Machine-learning estimates, not calculations

[surrogate r2SCAN+rVV10] film of cubic TaN (100) on tetragonal NbP (103): work of interfacial separation = 2.55 J m-2
[surrogate r2SCAN+rVV10] film of cubic LaAlO₃ (110) on orthorhombic CaTiO₃ (100): work of interfacial separation = 3.34 J m-2
[surrogate r2SCAN+rVV10] film of hexagonal Ti₃AlC₂ (0001) on rhombohedral B₆O (011̄2) (remark: this method failed a lab check: work of separation): work of interfacial separation = 4.44 J m-2
[surrogate r2SCAN+rVV10] film of cubic ScNi₂ (100) on HfO₂ (100) (Pca2₁) (remark: this method failed a lab check: work of separation): work of interfacial separation = 2.47 J m-2
[surrogate r2SCAN+rVV10] film of orthorhombic WTe₂ (001) on cubic InSb (111)A (remark: this method failed a lab check: work of separation): work of interfacial separation = 0.32 J m-2
[surrogate r2SCAN+rVV10] GeO₂ (100) (rutile structure) covered by Pb (111) (remark: this method failed a lab check: a work of adhesion's change between two substrates): work of separation (WoS) = 0.47 J m-2
[surrogate r2SCAN+rVV10] film of orthorhombic CuTe (001) on cubic Ti₃AlN (110): work of interfacial separation = 2.3 J m-2
[surrogate r2SCAN+rVV10] LiF (110) (rock salt type) covered by Al (111) (remark: this method failed a lab check: a work of adhesion's change between two substrates): work of separation (WoS) = 0.48 J m-2